A fitted model's guesses (not first-principles results)

With ML-DFT (r2SCAN), we obtain for YScTaCuPd2 [P4mm] a ħω_p (max) of 4.24 eV.

Calculations on Y3NS3 [C2/c] with ML-DFT (r2SCAN) yield a Young's modulus of 104 GPa.

With ML-r²SCAN+rVV10, we obtain for ScFPo [Immm] an n-type DOS effective mass of 2.41 m₀.

With ML-DFT (r2SCAN), we obtain for YbPtZn [Pnma] an interband ε2 at 1.5 eV of 23.3.

Calculations on CaSn2CrF6 [Pmmn] with ML-r²SCAN+U yield a VB1–VB2 splitting in the spin channel of the VBM of 0.030 eV.

With ML-r²SCAN+rVV10, we obtain for CaPb3Br8 [R-3m] a formation enthalpy with spin-orbit coupling of -1.27 eV atom⁻¹.

Calculations on NiB3 [Imma] with ML-DFT (r2SCAN) yield a reflectance at 450 nm of 38.7 %.

Calculations on S replacing P in Ag2P3 [C2/m] with ML-hybrid DFT (HSE06) (remark: further charges may be stable) yield a (1+/0) donor level below the conduction band of 0.06 eV.